Estimated by a model fitted to DFT

ML-predicted r2SCAN+rVV10 gives the cubic CoCr₂O₄(100)/cubic Ge(100) interface an interfacial work of separation of 2.08 J/m2.